{"formula": "hafnium(0001) deposited on Ga-terminated Ti2GaC(0001) (211 MAX structure)", "xc": "ML-r²SCAN+rVV10", "remark": "this method failed a lab check", "interfacial work of adhesion (bounded above by 2γ of the metal) [J m⁻²]": 3.93}
{"formula": "nickel monoaluminide (110) deposited on zinc oxide (10−10) (wurtzite structure)", "xc": "ML-r²SCAN+rVV10", "remark": "this method failed a lab check", "interfacial work of adhesion (bounded above by 2γ of the metal) [J m⁻²]": 1.70}